Estimates, from a fitted model

ML-estimated band gap [eV]:
CsAgZrO3: 3.39
FeTa3B4H3O16: 2.74
NiSb1.98Ta0.02O6: 2.82
Cs2SnCl5.8Br0.2: 4.46
cubic LiI0.6Br0.4 (Fm-3m): 6.08
hexagonal RbHgAs (P63/mmc): 0.20
Zn0.947Eu0.06Te0.945Sb0.049: 1.81
ZrMgEu2O6: 3.06
Ba0.85Sr0.15Se2H2O8: 4.95
Al0.99Ga0.01Sb0.99P0.01: 1.59
AgGeNO: 2.45
TbAs2BiO8: 3.71
BiCl6NaRb2: 3.19
C0.7N0.3: 3.33
Li0.2Na0.8MgAs: 1.28
TmV2Cu2Bi5O16: 1.88
SrBi6OsI12: 0.80
RbMoClO3: 3.32
Cs2P2PtSe6: 1.55
Ti0.73Fe0.27O2: 2.12
Ba2Nd0.1Sm0.9InTe5: 1.33
Y2S2Se: 2.87
Mn2MoSeO7: 3.07
Na14Al4S0.65O12.35: 3.99
Rb0.3Gd2Na3.7Se5: 2.53
Pr3TeO6Cl3: 3.58
Zn2.95Mg0.05N2: 1.39
cubic Ag2Ca3Ge2Se8 (I-43d): 1.95
Zn6O5I1.5Cl0.5: 3.60
BaMn0.01Re0.99H9: 3.30
AsIn3S3: 1.66
rhombohedral LaMoN3 (R3c): 1.08